Machine-learning estimates, not calculations

## Pnma CoB (001) on R-3m RbLuS2 (0001)
ML-r2SCAN+rVV10 results
remark: this method failed a lab check: work of separation
work of separation (WoS): 0.48 J/m^2

## I4/mcm Nb5Si3 (110) on Fm-3m Co (110)
ML-r2SCAN+rVV10 results
work of separation (WoS): 4.34 J/m^2

## Al(111) on Al-ended Ti3AlC2(0001) (312 MAX structure)
ML-r2SCAN+rVV10 results
remark: this method has passed no lab check, and failed one on pairs that react
interfacial cleavage energy: 2.15 J/m^2

## I4/mmm NbGa3 (112) on I4_1md NbAs (001)
ML-r2SCAN+rVV10 results
work of separation (WoS): 3.95 J/m^2

## Fm-3m NdTe(100) on Fd-3m LaMg2(111)
ML-r2SCAN+rVV10 results
work of separation (WoS): 1.14 J/m^2

## Pm-3m ScRh3 (100) on I4/mmm NbPd3 (001)
ML-r2SCAN+rVV10 results
work of separation (WoS): 6.7 J/m^2

## Fm-3m Co (100) on Cmcm Sr3Sn2O7 (100)
ML-r2SCAN+rVV10 results
remark: this method failed a lab check: work of separation
work of separation (WoS): 0.76 J/m^2

## Ti (0001) in contact with MgCO3 (10−14) (calcite structure)
ML-r2SCAN+rVV10 results
remark: this method failed a lab check: a work of adhesion's change between two substrates
interfacial cleavage energy: 1.6 J/m^2

## I-42m Cu2HgGeS4(103) on P63/mmc MoS2(0001)
ML-r2SCAN+rVV10 results
work of separation (WoS): 0.27 J/m^2

## Fm-3m PaN (111) on Cmcm TiSi2 (010)
ML-r2SCAN+rVV10 results
work of separation (WoS): 3.78 J/m^2

## P6/mmm LaCu2 (10-11) on P6_3mc ZnO (10-10)
ML-r2SCAN+rVV10 results
remark: this method failed a lab check: work of separation
work of separation (WoS): 2.42 J/m^2

## P-62m Pt2Ge (10-11) on Fm-3m ZrC (100)
ML-r2SCAN+rVV10 results
work of separation (WoS): 3.04 J/m^2

## Pm-3m TiTc (100) on Pnma Pt2Ge3 (100)
ML-r2SCAN+rVV10 results
work of separation (WoS): 4.93 J/m^2

## P6_3/mmc Re (0001) on I4/mcm W5Si3 (110)
ML-r2SCAN+rVV10 results
work of separation (WoS): 5.48 J/m^2

## I4/mcm Ni2B (101) on P4/mbm RbAlF4 (100)
ML-r2SCAN+rVV10 results
remark: this method failed a lab check: work of separation
work of separation (WoS): 0.71 J/m^2

## Pnma Cr3C2 (100) on Fm-3m ErAs (100)
ML-r2SCAN+rVV10 results
work of separation (WoS): 2.57 J/m^2

## Cmcm HfGe2 (010) on P6_3/m Nb3Te4 (10-10)
ML-r2SCAN+rVV10 results
work of separation (WoS): 1.81 J/m^2

## Cmcm BaPd (010) on Pnnm FeSe2 (001)
ML-r2SCAN+rVV10 results
remark: this method failed a lab check: work of separation
work of separation (WoS): 1.29 J/m^2

## P6_3/mmc Co (10-11) on P4_12_12 TeO2 (101)
ML-r2SCAN+rVV10 results
remark: this method failed a lab check: work of separation
work of separation (WoS): 1.49 J/m^2

## Pm-3n Mo3Si (100) on Pm-3n V3Ge (111)
ML-r2SCAN+rVV10 results
work of separation (WoS): 4.8 J/m^2

## Fm-3m VN (100) on P4/nmm SrTiN2 (001)
ML-r2SCAN+rVV10 results
remark: this method failed a lab check: work of separation
work of separation (WoS): 0.9 J/m^2

## Fm-3m VN(100) on I41md TaAs(001)
ML-r2SCAN+rVV10 results
work of separation (WoS): 2.99 J/m^2

## Fm-3m KCl (110) on R-3m RbSmO2 (0001)
ML-r2SCAN+rVV10 results
work of separation (WoS): 0.17 J/m^2

## I41/a CaZnF4(001) on Pna21 ZnGeN2(010)
ML-r2SCAN+rVV10 results
work of separation (WoS): 1.97 J/m^2